Estimates for ideal, clean interfaces

monoclinic LuNbO$_{4}$ (110) with a rhombohedral Ni$_{3}$C (10$\bar{1}$4) overlayer; ML-r²SCAN+rVV10 (remark: this method failed a lab check: work of separation); W$_{sep}$ 1.5 J m⁻²
cubic ThP (100) with a tetragonal TiAl$_{3}$ (001) overlayer; ML-r²SCAN+rVV10; W$_{sep}$ 2 J m⁻²